Estimated by a model fitted to DFT

When the Ca(111)/Mo₂C(110) interface is calculated with ML-r2SCAN+rVV10 (remark: this method has passed no lab check, and failed one on pairs that react), the ideal work of separation is 2.5 J/m².
We ran ML-r2SCAN+rVV10 on a Ti₂C(111)/TaN(101̄1) (P6̄m2) junction and found that its ideal work of separation is 4.4 J/m².
When the CuAu(101)/Co-ended CoSi(111) interface is calculated with ML-r2SCAN+rVV10 (remark: this method has passed no lab check, and failed one on pairs that react), the ideal work of separation is 2.5 J/m².
When a monoclinic Al₂O₃(100)/ScPdSb(100) junction is calculated with ML-r2SCAN+rVV10, the ideal work of separation is 0.5 J/m².
We ran ML-r2SCAN+rVV10 on Fm-3m YH2(111) on C2/m Hf2Te(001) and found that its ideal work of separation is 1.2 J/m².
We ran ML-r2SCAN+rVV10 on an orthorhombic BaTiO₃(010)/Sr₃As₄(010) junction and found that its ideal work of separation is 1 J/m².
When Pnma Pt3Ge2(001) on R-3m MoB2(10-14) is calculated with ML-r2SCAN+rVV10, the ideal work of separation is 2.5 J/m².
We ran ML-r2SCAN+rVV10 on a MgB₂(0001)/Co₂Al₉(101) junction and found that its ideal work of separation is 4.1 J/m².
When a NdTe(100)/AlSb(100) junction is calculated with ML-r2SCAN+rVV10 (remark: this method failed a lab check: work of separation), the ideal work of separation is 1.3 J/m².
We ran ML-r2SCAN+rVV10 on a TaS₂(0001)/PbS(111) junction (remark: this method failed a lab check: work of separation) and found that its ideal work of separation is 0.4 J/m².
We ran ML-r2SCAN+rVV10 on I41md NbAs(001) on R-3m NaTmS2(10-14) (remark: this method failed a lab check: work of separation) and found that its ideal work of separation is 1.4 J/m².
When a Rh(100)/Mo₃B₂(100) junction is calculated with ML-r2SCAN+rVV10, the ideal work of separation is 5.4 J/m².